Estimated by a model fitted to DFT

* WB(001)/AuSn(10$\bar{1}$1) stack: ML-estimated r2SCAN+rVV10 work of separation (WoS) 2.14 J/m^2
* P4/mmm TiAl(101) on R-3c LaCuO3(10-14): ML-estimated r2SCAN+rVV10 work of separation (WoS) 5.68 J/m^2
* Cr(100)/PdCoO$_2$(01$\bar{1}$5) stack: ML-estimated r2SCAN+rVV10 work of separation (WoS) 4.03 J/m^2
* AuZn(111)/Cu$_3$PSe$_4$(010) stack: ML-estimated r2SCAN+rVV10 (remark: this method failed a lab check: work of separation) work of separation (WoS) 1.04 J/m^2
* Y$_2$C(0001)/KO(111) stack: ML-estimated r2SCAN+rVV10 (remark: this method failed a lab check: work of separation) work of separation (WoS) 0.3 J/m^2
* rhombohedral LiCoO2 (10-14)/tetragonal BaTiO3 (110): ML-estimated r2SCAN+rVV10 work of separation (WoS) 1.21 J/m^2
* CaAgP(10$\bar{1}$0)/PtS(100) stack: ML-estimated r2SCAN+rVV10 work of separation (WoS) 2.12 J/m^2
* BaNb$_4$O$_6$(001)/CrB(111) stack: ML-estimated r2SCAN+rVV10 work of separation (WoS) 1.96 J/m^2